Estimates for ideal, clean interfaces

{"compound": "Cu(111) on CaCO3(10−14) (calcite structure)", "method": "ML-r²SCAN+rVV10", "remark": "this method failed a lab check: a work of adhesion's change between two substrates", "work of separation [J/m²]": 0.63}
{"compound": "IrGe4 (0001) deposited on Ta (110)", "method": "ML-r²SCAN+rVV10", "work of separation [J/m²]": 3.92}